Crystal & Symmetry & System & Theory & Result \\
\hline
tetragonal LaAuTe$_2$ & No. 113 & - & ML-r²SCAN+rVV10 shifted to the HSE06 gap & refractive index at 589 nm 4.16 \\
hexagonal CsNpO$_2$(CO$_3$) & No. 194 & - & ML-r2SCAN & cohesive energy per atom 5.92 eV atom⁻¹ \\
monoclinic MnScF$_5$ & No. 15 & temperature: 300 K & ML-r2SCAN & specific-heat-weighted anharmonic phonon linewidth in percent of frequency 7.50 \\
triclinic HfTiAl$_2$FeRh$_2$Au & No. 2 & - & ML-r2SCAN & calculated density 10.3 g cm⁻³ \\
monoclinic RbAsF$_4$ & No. 4 & - & ML-r2SCAN & max. thickness-mode k² 4.96 % \\
rhombohedral BiLaTe$_3$ & No. 160 & - & ML-r²SCAN+rVV10 and r²SCAN & largest longitudinal piezoelectric stress constant 0.87 C/m² \\
rhombohedral Hf$_3$Al$_2$ZnGa$_3$ & No. 155 & - & ML-r2SCAN & solar energy absorption of an opaque layer 44.4 % \\
cubic Ag$_{24}$Au$_5$ & No. 217 & - & ML-r2SCAN & dip position in the reflection spectrum 437 nm \\